Surrogate-model predictions

P63/m Nb3Se4(10-10) on P21/m ZrTe3(001) by ML-estimated r2SCAN+rVV10 → work of separation 0.9 J/m²
interface between Pt (111) and KCl (001) (rock salt structure) by ML-estimated r2SCAN+rVV10 (remark: this method failed a lab check: a work of adhesion's change between two substrates) → work of separation 0.5 J/m²
Fm-3m K2Pt(110) on Pnma LaGaO3(001) by ML-estimated r2SCAN+rVV10 → work of separation 0.9 J/m²
Ti2AlC (0001) [P63/mmc] on top of Ir (110) [Fm-3m] by ML-estimated r2SCAN+rVV10 → work of separation 6.4 J/m²
Pnma Pt3Ge2(100) on Pm-3m AuZn(111) by ML-estimated r2SCAN+rVV10 → work of separation 2.8 J/m²
WSi2 (001) [I4/mmm] on top of Rb2O (110) [Fm-3m] by ML-estimated r2SCAN+rVV10 (remark: this method failed a lab check: work of separation) → work of separation 1.8 J/m²
Pnma Nb2C(100) on Pnma TiB(101) by ML-estimated r2SCAN+rVV10 → work of separation 5.7 J/m²
interface between Cu (001) and ZrC (001) (rock salt structure) by ML-estimated r2SCAN+rVV10 (remark: this method has passed no lab check, and failed one on pairs that react) → work of separation 2.5 J/m²
YGa2 (11-20) [P6/mmm] on top of MoS2 (0001) [P63/mmc] by ML-estimated r2SCAN+rVV10 (remark: this method failed a lab check: work of separation) → work of separation 0.5 J/m²
TaP (103) [I41md] on top of BiO2 (111) [C2/c] by ML-estimated r2SCAN+rVV10 (remark: this method failed a lab check: work of separation) → work of separation 3.1 J/m²
Co2B (101) [I4/mcm] on top of VB (010) [Cmcm] by ML-estimated r2SCAN+rVV10 → work of separation 5 J/m²
Fe (110) [Im-3m] on top of Mo5Ge3 (110) [I4/mcm] by ML-estimated r2SCAN+rVV10 → work of separation 4.2 J/m²
P4/mmm TaRu(111) on P6/mmm VB2(10-11) by ML-estimated r2SCAN+rVV10 → work of separation 4.2 J/m²
V3Sn (110) [Pm-3n] on top of Al (111) [Fm-3m] by ML-estimated r2SCAN+rVV10 → work of separation 4.6 J/m²
Co (110) [Fm-3m] on top of Ta3Al2C (110) [P4132] by ML-estimated r2SCAN+rVV10 → work of separation 4.2 J/m²
AgCuS (010) [Cmcm] on top of SnF4 (001) [I4/mmm] by ML-estimated r2SCAN+rVV10 → work of separation 0.4 J/m²